Rough figures, taken from calculations and perturbed at random

The Ca$_{Ga}$–C$_{O}$ center in beta-gallia (No. 12) was studied in approximate HSE (remark: the host may rearrange around C_O–Ca_Ga(+3); C_O–Ca_Ga(+3) may not be converged), where its binding energy (positive if they attract) (C_O(+4) + Ca_Ga(-1) → C_O–Ca_Ga(+3)) equals 1.2 eV.